Machine-learning estimates, not calculations

K at an interstitial site neighboring vanadium at an interstitial site in 3C-SiC was studied in surrogate HSE (remark: shallow levels aren't counted), where its (3+/4+) charge transition level above the VBM equals 0.04 eV.
Within ML-predicted HSE, Mg on Ga's site next to Sr on Ga's site in zinc-blende GaP (F-43m) (remark: shallow levels aren't counted) is found to have a (2-/-) charge transition level above the VBM of 0.71 eV.